1. a-SiO2/a-HfO2 interface with Ho–Sn oxide interlayer (cation ratio 50:50): ML-r²SCAN (remark: a learned potential made the glass; this method failed a lab check; the HfO2 is largely crystalline) gate threshold voltage shift -0.182 V
2. GaTe [C2/m], interstitial hydrogen (H_i): an ML model of the study of a defect (r2SCAN+rVV10, against HSE06's band edges) (remark: further charges may be stable) formation energy of the defect with the Fermi level at mid-gap, under growth conditions that favour it 1.64 eV
3. SnLi2S3 [P21/c], neutral lithium-site vacancy (V_Li), under lithium-rich conditions: ML-r²SCAN formation enthalpy 3.55 eV
4. In0.9375Al0.0625As/Zn0.9375Cd0.0625Te on AlSb(001): ML-HSE06+SOC (remark: this method failed a lab check) valence-band edge of In0.9375Al0.0625As above that of Zn0.9375Cd0.0625Te 0.11 eV
5. UDy6O12 [R-3]: ML-r²SCAN (remark: 4f levels left out) estimated bandgap 2.17 eV
6. Zr2HfO6 [I41/amd]: ML-HSE06 static relative permittivity 16.3
7. Y4Ag3Te [Cmmm]: ML-r2SCAN+rVV10 E_f -0.57 eV atom⁻¹
8. Bi2GeSe4(0001) [R-3m]: ML-r2SCAN+rVV10 surface energy γ 0.15 J/m^2